Approximate values from a learned model for known or invented materials.

According to ML-r²SCAN, the (103) surface of Ba4LaCa4 in I4/mmm has a work function Φ of 2.51 eV.
According to ML-r²SCAN, Sc8CAs3S4 in No. 166 has a bulk elastic modulus of 102 GPa.
At the ML-r²SCAN with HSE06's shift level, Y0.62La0.38O0.6N0.6 glass (remark: a learned potential made the glass; this method failed a lab check) shows a predicted Tauc optical gap of 2.75 eV.
At the ML-r²SCAN level, Zn2MoO5 in No. 19 shows a modulus of rigidity (G) of 35.9 GPa.
At the ML-r²SCAN+rVV10 level, La7ZnP2 in No. 26 shows an unscreened plasma frequency of 1.48 eV.
At the ML-DD-r²SCANH with spin-orbit coupling level, Cs2TiMo3O12 in No. 5 shows a predicted energy gap of 6.40 eV.
According to ML-r²SCAN, Mg7Zn5Cu14Si7Te15S20 in No. 15 (T/K = 300) has a lattice thermal conductivity κ_l in the absence of isotopic disorder of 2.35 W/(m K).
At the ML-r²SCANh level, Li2InIrS4 in No. 166 shows a predicted energy gap of 2.17 eV.
According to ML-r²SCAN, the (11-20) face of SrZr2N3 in No. 164 has a surface energy σ of 1.27 J m⁻².
According to ML-r²SCAN+rVV10, the (21-31) surface of Ba2Hf3Ag8S12 in R-3 has an ionization potential of 5.21 eV.
At the ML-r²SCAN+rVV10 level, bilayer OTe (remark: this method failed a lab check) shows a separation energy per unit area of 0.445 J m⁻².
According to ML-r²SCAN+rVV10, amorphous Zr19.4Hf6.1Ti4.8La3.7O66 (remark: a learned potential made the glass) has a ΔE_form of -3.66 eV/atom.
At the ML-HSE06 level, Cl on O's site in H3P7O9 in P-1 (remark: further charges may be stable) shows a (0/+) defect level above the top of the valence band of 2.31 eV.
At the ML-DD-RSH-CAM level, As on O's site in LiNbO2 in P63/mmc (remark: further charges may be stable) shows a (0/+) defect level above the top of the valence band of 0.52 eV.
According to ML-r²SCAN, K5Ta5As6P4O40 in No. 12 has a hole eff. mass of 10.9 mₑ.
At the ML-r²SCAN level, the (21-30) surface of La7Ni6 in P63/m shows a work function Φ of 2.54 eV.